Properties predicted by machine learning for materials that may not exist (not calculations)

According to ML-HSE06 hybrid DFT, WPu3O6 (space group P-1) has a predicted VBM–CBM gap of 0.6 eV.